Estimated by a model fitted to DFT

[ML-r2SCAN+rVV10] LaSb(100) on a Hf(0001) substrate: interfacial work of separation = 2.04 J/m^2
[ML-r2SCAN+rVV10] ScGe(111) on an Ag2ZnSnS4(103) substrate (remark: this method failed a lab check: work of separation): interfacial work of separation = 1.58 J/m^2
[ML-r2SCAN+rVV10] Ag(110) on a triclinic HfZrO4(001) [baddeleyite (001)] substrate (remark: this method failed a lab check: work of separation): interfacial work of separation = 0.83 J/m^2
[ML-r2SCAN+rVV10] Pt2Si3(0001) on an AlB2(10-12) substrate: interfacial work of separation = 2.56 J/m^2
[ML-r2SCAN+rVV10] SrRuO3(010) on a KMgH3(100) substrate (remark: this method failed a lab check: work of separation): interfacial work of separation = 1.56 J/m^2
[ML-r2SCAN+rVV10] TaN(10-11) [P-62m] on a Mg(0001) substrate: interfacial work of separation = 2.07 J/m^2
[ML-r2SCAN+rVV10] WTe2(001) on a Pm(0001) substrate: interfacial work of separation = 1.88 J/m^2
[ML-r2SCAN+rVV10] body-centered cubic W(110) on a NdB3O6(10-1) substrate (remark: this method failed a lab check: work of separation): interfacial work of separation = 1.39 J/m^2
[ML-r2SCAN+rVV10] KAuO2(001) on a RbHoS2(0001) substrate: interfacial work of separation = 0.44 J/m^2
[ML-r2SCAN+rVV10] Nb(100) on a KH(100) substrate (remark: this method failed a lab check: work of separation): interfacial work of separation = 0.83 J/m^2
[ML-r2SCAN+rVV10] P212121 Ag2SiO3(010) on Pm-3m SrTiO3(110): interfacial work of separation = 1.04 J/m^2
[ML-r2SCAN+rVV10] Ti2Se(110) on a Tl(0001) substrate: interfacial work of separation = 1.83 J/m^2
[ML-r2SCAN+rVV10] LaCu2(10-10) on a Zn(10-10) substrate: interfacial work of separation = 2.25 J/m^2
[ML-r2SCAN+rVV10] LaS(100) on a CdP2(100) substrate (remark: this method failed a lab check: work of separation): interfacial work of separation = 0.81 J/m^2
[ML-r2SCAN+rVV10] Sc2C(0001) on a NiSi(111) substrate: interfacial work of separation = 3.52 J/m^2
[ML-r2SCAN+rVV10] Cu3Au(111)/TaN-terminated Ta2N(11−21) (remark: this method has passed no lab check, and failed one on pairs that react): interfacial work of separation = 3.21 J/m^2
[ML-r2SCAN+rVV10] K(110)/MoN(0001) (remark: this method has passed no lab check, and failed one on pairs that react): interfacial work of separation = 1.56 J/m^2
[ML-r2SCAN+rVV10] TlBr(110) on a bixbyite-type Pr2O3(110) substrate: interfacial work of separation = 0.87 J/m^2
[ML-r2SCAN+rVV10] Fm-3m Cu(111) on Cmc21 Rb2Se3(110) (remark: this method failed a lab check: work of separation): interfacial work of separation = 0.97 J/m^2
[ML-r2SCAN+rVV10] rock-salt NbN(100) on a TaNi2(001) substrate: interfacial work of separation = 3.67 J/m^2
[ML-r2SCAN+rVV10] Ir(001)/layered boron nitride-type BN(0001) (remark: this method failed its lab check): interfacial work of separation = 0.57 J/m^2
[ML-r2SCAN+rVV10] V3Sn(100) on a Ta4N5(001) substrate: interfacial work of separation = 3.22 J/m^2
[ML-r2SCAN+rVV10] PdSi(101) on a Ba3TiS5(001) substrate (remark: this method failed a lab check: work of separation): interfacial work of separation = 0.94 J/m^2
[ML-r2SCAN+rVV10] PtSe2(0001) on a MoO3(100) substrate (remark: this method failed a lab check: work of separation): interfacial work of separation = 0.23 J/m^2
[ML-r2SCAN+rVV10] cubic GaN(111)B on a Li2O(111) substrate: interfacial work of separation = 1.9 J/m^2
[ML-r2SCAN+rVV10] PbSb2O6(10-11) on a Rh2O3(001) substrate: interfacial work of separation = 1.63 J/m^2
[ML-r2SCAN+rVV10] Gd3BiO3(100) on a BaSnO3(110) substrate: interfacial work of separation = 2.24 J/m^2
[ML-r2SCAN+rVV10] P63/mmc Sm(0001) on Fd-3m NdMg2(111): interfacial work of separation = 1.96 J/m^2
[ML-r2SCAN+rVV10] V5Si3(100) on a NaF(100) substrate (remark: this method failed a lab check: work of separation): interfacial work of separation = 1.37 J/m^2
[ML-r2SCAN+rVV10] BaNb7O9(001) on a Ru(10-10) substrate: interfacial work of separation = 2.52 J/m^2
[ML-r2SCAN+rVV10] CoSi2(111) on a TmMg(110) substrate: interfacial work of separation = 3.27 J/m^2
[ML-r2SCAN+rVV10] CoSn(20-21) on a Cu3Au(110) substrate: interfacial work of separation = 2.36 J/m^2